ML estimates for possibly hypothetical materials (not calculations).

## Al0.875Ga0.125As/Si0.625Ge0.375 on GaAs(001)
ML-HSE06+SOC results
remark: this method failed a lab check
band offset VBM(Al0.875Ga0.125As) − VBM(Si0.625Ge0.375): -0.66 eV

## Si0.625Ge0.375/Si0.59375Ge0.40625, strained to Si0.71875Ge0.28125 (001)
ML-HSE06+SOC results
remark: this method failed a lab check
band offset VBM(Si0.625Ge0.375) − VBM(Si0.59375Ge0.40625): -0.03 eV

## MgSe0.75Te0.25/AlAs0.875Sb0.125 on InP(001)
ML-HSE06+SOC results
remark: this method failed a lab check
band offset VBM(MgSe0.75Te0.25) − VBM(AlAs0.875Sb0.125): -1.06 eV

## InAs0.5P0.5/In0.875Al0.125P, strained to In0.375Ga0.625As (001)
ML-HSE06+SOC results
remark: this method failed a lab check
band offset VBM(InAs0.5P0.5) − VBM(In0.875Al0.125P): 0.44 eV

## Zn0.875Mg0.125Se0.9375Te0.0625/Zn0.3125Mg0.6875S0.5Se0.5 on GaAs(110)
ML-HSE06+SOC results
remark: this method failed a lab check
band offset VBM(Zn0.875Mg0.125Se0.9375Te0.0625) − VBM(Zn0.3125Mg0.6875S0.5Se0.5): 0.92 eV

## Si0.84375Ge0.15625/Sn0.75Ge0.25, strained to Si0.5Ge0.5 (001)
ML-HSE06+SOC results
remark: this method failed a lab check
band offset VBM(Si0.84375Ge0.15625) − VBM(Sn0.75Ge0.25): -1.14 eV

## Si0.9375Ge0.0625/Ge0.875Sn0.125, strained to In0.125Al0.875As (001)
ML-HSE06+SOC results
remark: this method failed a lab check
band offset VBM(Si0.9375Ge0.0625) − VBM(Ge0.875Sn0.125): -0.73 eV

## InAs0.25P0.75/Al0.8125Ga0.1875As0.125Sb0.875, strained to GaP (001)
ML-HSE06+SOC results
remark: this method failed a lab check
band offset VBM(InAs0.25P0.75) − VBM(Al0.8125Ga0.1875As0.125Sb0.875): -0.82 eV

## In0.125Ga0.875As/Al0.625Ga0.375As0.3125Sb0.6875 on InP(001)
ML-HSE06+SOC results
remark: this method failed a lab check
band offset VBM(In0.125Ga0.875As) − VBM(Al0.625Ga0.375As0.3125Sb0.6875): -0.20 eV

## Hg0.5625Cd0.4375S/Al0.375Ga0.625Sb, strained to GaSb (001)
ML-HSE06+SOC results
remark: this method failed a lab check
band offset VBM(Hg0.5625Cd0.4375S) − VBM(Al0.375Ga0.625Sb): -1.11 eV

## In0.25Ga0.75As0.125Sb0.875/In0.625Al0.125Ga0.25As0.0625P0.9375, strained to InAs (001)
ML-HSE06+SOC results
remark: this method failed a lab check
band offset VBM(In0.25Ga0.75As0.125Sb0.875) − VBM(In0.625Al0.125Ga0.25As0.0625P0.9375): 0.76 eV

## In0.0625Al0.9375As0.3125Sb0.6875/In0.125Ga0.875As0.0625Sb0.9375, strained to InP (110)
ML-HSE06+SOC results
remark: this method failed a lab check
band offset VBM(In0.0625Al0.9375As0.3125Sb0.6875) − VBM(In0.125Ga0.875As0.0625Sb0.9375): -0.67 eV

## In0.125Ga0.875As0.125Sb0.875/AlAs, strained to In0.625Al0.375As (001)
ML-HSE06+SOC results
remark: this method failed a lab check
band offset VBM(In0.125Ga0.875As0.125Sb0.875) − VBM(AlAs): 1.16 eV

## Si0.8125Ge0.1875/Si0.96875Ge0.03125, strained to AlAs (001)
ML-HSE06+SOC results
remark: this method failed a lab check
band offset VBM(Si0.8125Ge0.1875) − VBM(Si0.96875Ge0.03125): 0.08 eV

## GaAs0.9375Sb0.0625/Al0.8125Ga0.1875As0.625Sb0.375 on AlP0.5625Sb0.4375(001)
ML-HSE06+SOC results
remark: this method failed a lab check
band offset VBM(GaAs0.9375Sb0.0625) − VBM(Al0.8125Ga0.1875As0.625Sb0.375): 0.09 eV

## AlSb/In0.75Al0.25As, strained to InAs (001)
ML-HSE06+SOC results
remark: this method failed a lab check
band offset VBM(AlSb) − VBM(In0.75Al0.25As): 0.30 eV

## ZnSe/Al0.375Ga0.625P, strained to Ge (110)
ML-HSE06+SOC results
remark: this method failed a lab check
band offset VBM(ZnSe) − VBM(Al0.375Ga0.625P): -0.44 eV

## InAs0.0625P0.9375/In0.4375Al0.5625P0.625Sb0.375, strained to GaSb (001)
ML-HSE06+SOC results
remark: this method failed a lab check
band offset VBM(InAs0.0625P0.9375) − VBM(In0.4375Al0.5625P0.625Sb0.375): -0.29 eV

## AlP0.0625Sb0.9375/GaP0.0625Sb0.9375 on InAs(001)
ML-HSE06+SOC results
remark: this method failed a lab check
band offset VBM(AlP0.0625Sb0.9375) − VBM(GaP0.0625Sb0.9375): -0.46 eV

## In0.6875Al0.3125As0.75P0.25/Zn0.5Mg0.5Se, strained to InP (001)
ML-HSE06+SOC results
remark: this method failed a lab check
band offset VBM(In0.6875Al0.3125As0.75P0.25) − VBM(Zn0.5Mg0.5Se): 1.07 eV

## In0.0625Al0.9375As0.6875Sb0.3125/In0.375Ga0.625As, strained to InSb (001)
ML-HSE06+SOC results
remark: this method failed a lab check
band offset VBM(In0.0625Al0.9375As0.6875Sb0.3125) − VBM(In0.375Ga0.625As): -0.22 eV

## In0.0625Al0.625Ga0.3125As/InP, strained to In0.375Al0.625As (001)
ML-HSE06+SOC results
remark: this method failed a lab check
band offset VBM(In0.0625Al0.625Ga0.3125As) − VBM(InP): 0.18 eV

## In0.875Ga0.125As0.625P0.375/In0.8125Ga0.1875As0.8125P0.1875 on InP(001)
ML-HSE06+SOC results
remark: this method failed a lab check
band offset VBM(In0.875Ga0.125As0.625P0.375) − VBM(In0.8125Ga0.1875As0.8125P0.1875): -0.08 eV

## GaAs0.9375P0.0625/GaAs0.5P0.5, strained to GaAs (001)
ML-HSE06+SOC results
remark: this method failed a lab check
band offset VBM(GaAs0.9375P0.0625) − VBM(GaAs0.5P0.5): 0.12 eV

## AlAs0.0625Sb0.9375/InAs0.125P0.875, strained to GaSb (001)
ML-HSE06+SOC results
remark: this method failed a lab check
band offset VBM(AlAs0.0625Sb0.9375) − VBM(InAs0.125P0.875): 0.36 eV

## CdTe/MgSe0.25Te0.75, strained to CdTe (001)
ML-HSE06+SOC results
remark: this method failed a lab check
band offset VBM(CdTe) − VBM(MgSe0.25Te0.75): 0.65 eV

## Cd0.0625Mg0.9375S/InAs, strained to GaAs (001)
ML-HSE06+SOC results
remark: this method failed a lab check
band offset VBM(Cd0.0625Mg0.9375S) − VBM(InAs): -2.49 eV

## CdSe/In0.1875Al0.8125As0.75Sb0.25, strained to InP (001)
ML-HSE06+SOC results
remark: this method failed a lab check
band offset VBM(CdSe) − VBM(In0.1875Al0.8125As0.75Sb0.25): -0.72 eV

## Al0.0625Ga0.9375As/In0.0625Al0.9375P, strained to Al0.4375Ga0.5625As (001)
ML-HSE06+SOC results
remark: this method failed a lab check
band offset VBM(Al0.0625Ga0.9375As) − VBM(In0.0625Al0.9375P): 0.84 eV

## Hg0.125Cd0.875S0.125Te0.875/ZnTe, strained to CdTe (110)
ML-HSE06+SOC results
remark: this method failed a lab check
band offset VBM(Hg0.125Cd0.875S0.125Te0.875) − VBM(ZnTe): -0.15 eV

## AlAs0.9375Sb0.0625/In0.3125Ga0.6875As0.4375P0.5625, strained to InP (001)
ML-HSE06+SOC results
remark: this method failed a lab check
band offset VBM(AlAs0.9375Sb0.0625) − VBM(In0.3125Ga0.6875As0.4375P0.5625): -0.26 eV

## ZnSe/In0.125Al0.875P, strained to Ge (110)
ML-HSE06+SOC results
remark: this method failed a lab check
band offset VBM(ZnSe) − VBM(In0.125Al0.875P): -0.18 eV